Surrogate-model predictions

We ran ML-estimated HSE06 on the Te_Si-V_C pair in 3C-SiC (remark: shallow levels aren't counted) and found that its +4/+2 ionization level above the VBM is 0.32 eV.
We ran ML-HSE06 on the Cr_i defect with an interstitial N atom as its nearest neighbour in wurtzite GaN (remark: shallow levels aren't counted) and found that its location of ε(+1/0) above the valence band edge is 2.47 eV.
We ran ML-predicted HSE06 on the nearest-neighbour pair of the Cu interstitial and Mg occupying one Ti site in rutile TiO2 (remark: shallow levels aren't counted) and found that its thermodynamic +1/0 level above the valence band is 0.39 eV.
We ran ML-r2SCAN on Cr(i) carrying total charge 0 in LaAlO3 (R-3c) (rhombohedral) and found that its long-range migration barrier is 1.52 eV.
We ran ML-estimated HSE06 on Sn on In's site next to interstitial Ni in bixbyite In2O3 and found that its neutral complex dissociation energy is 0.05 eV.
When the In_Si-Ta_Si pair in zircon (ZrSiO4) is calculated with ML-predicted HSE06, the charge-conserving binding energy for In_Si(-1) + Ta_Si(-1) → In_Si–Ta_Si(-2) is -0.03 eV.
When Al_Si with a neighbouring V_Si in TiSi2 (Fddd) (C54) is calculated with ML-predicted r2SCAN, the energy barrier for diffusion (excluding formation) is 1.06 eV.
We ran ML-predicted HSE06 on a complex of the Si_O substitutional defect and Ti on the Al sublattice at nearest-neighbour separation in α-Al2O3 and found that its defect-pair binding energy for Si_O(-1) + Ti_Al(0) → Si_O–Ti_Al(-1) is 1.68 eV.
When a nearest-neighbor pair of Zn on the Ga site and Sr at a Ga site in zinc-blende GaP is calculated with surrogate HSE06 (remark: shallow levels aren't counted), the transition level above valence band (-1/-2) is 0.73 eV.
When Sc on Cd moving with a neighbouring V_Cd [-1] in CdTe (F-43m) (zinc-blende) is calculated with ML-predicted r2SCAN, the migration barrier is 1.21 eV.
When a single Nb atom replacing Hf adjacent to a single F atom replacing O in monoclinic HfO2 is calculated with ML-estimated HSE06, the binding energy (positive if they attract) (F_O(-1) + Nb_Hf(-1) → F_O–Nb_Hf(-2)) is 0.27 eV.
We ran ML-estimated HSE06 on one C atom in an interstitial position with the Fe interstitial as its nearest neighbour in wurtzite AlN (remark: shallow levels aren't counted) and found that its E(+2/+1) − E_VBM is 1.81 eV.